Estimates from a network trained on simulations for known or invented materials (not first-principles results).

crystal; functional; remark; n-type Schottky barrier height [eV]
Ta4N5(001) [I4/m] contact on Ca4As2O(001) [I4/mmm]; ML-r2SCAN+rVV10 with HSE06 band edges; this method failed a lab check; 0.45
P213 PtAl(111) on I-43m Li3NbO4(100); ML-r2SCAN+rVV10 with HSE06 band edges; this method failed a lab check; 1.19
WN(10-12) [P-6m2] contact on BeSe(110) [F-43m], lattice match 2; ML-r2SCAN+rVV10 with HSE06 band edges; this method failed a lab check; 1.43
Ir(111) [Fm-3m] contact on Sb2AsS2(20-1) [C2/m]; ML-r2SCAN+rVV10 with HSE06 band edges; this method failed a lab check; 0.42
ScPt3(100) [Pm-3m] contact on AlInAs2(100) [P-4m2] [zincblende (110)]; ML-r2SCAN+rVV10 with HSE06 band edges; this method failed a lab check; 0.59
ZrTe3(001) [P2_1/m] contact on NbO2(100) [I4_1/a]; ML-r2SCAN+rVV10 with HSE06 band edges; this method failed a lab check; 0.66
NbN(10-12) [P-6m2] contact on GaN(10-10) [P6_3mc]; ML-r2SCAN+rVV10 with HSE06 band edges; this method failed a lab check; 0.90
Ta3S2(010) [Aem2] contact on GeSb2Te4(0001) [R-3m]; ML-r2SCAN+rVV10 with HSE06 band edges; this method failed a lab check; 0.21
TaIr3(100) [Pm-3m] contact on WS2(0001) [P6_3/mmc]; ML-r2SCAN+rVV10 with HSE06 band edges; this method failed a lab check; 0.66
NdGa2(0001) [P6/mmm] contact on CdSe(110) [F-43m], lattice match 2; ML-r2SCAN+rVV10 with HSE06 band edges; "this method failed a lab check; 4f levels left out"; -0.34
P42/mnm CrO2(100) on F-43m AlP(100); ML-r2SCAN+rVV10 with HSE06 band edges; this method failed a lab check; 1.60
W2C(101) [Pbcn] contact on CdS(110) [F-43m]; ML-r2SCAN+rVV10 with HSE06 band edges; this method failed a lab check; 0.07
Pnma IrSi(101) on P63/mmc SrCuAs(10-10); ML-r2SCAN+rVV10 with HSE06 band edges; this method failed a lab check; 0.69
PdSi(101) [Pnma] contact on InGaAs2(112) [P-4m2] [zincblende (110)]; ML-r2SCAN+rVV10 with HSE06 band edges; this method failed a lab check; 0.11
I4/mmm Gd2BiO2(001) on Ia-3 La2O3(110); ML-r2SCAN+rVV10 with HSE06 band edges; "this method failed a lab check; 4f levels left out"; 0.93
Pb(110) [Fm-3m] contact on La2Zr2O7(110) [Fd-3m]; ML-r2SCAN+rVV10 with HSE06 band edges; this method failed a lab check; 1.75